Calculated results with some random noise added

- β-Si3N4, complex of a single Si atom replacing N and the Ti_Si substitutional defect at nearest-neighbour separation: approximate HSE06 thermodynamic +3/+2 level above the valence band 1.63 eV
- 4H-SiC (P63mc), F on C's site next to Ti on Si's site: approximate HSE06 energy of the 0/-1 transition above the valence band top 2.65 eV
- monoclinic HfO2, Sr_Hf-Li_i pair: approximate HSE06 (remark: at or just beyond a band edge in HSE06) -1/-2 charge-state transition energy above the VBM 5.81 eV
- θ-Al2O3, nearest-neighbour pair of a vacancy left by a missing O atom and F at a site normally held by O: approximate HSE06 transition level for +3/+1 relative to the VBM 2.96 eV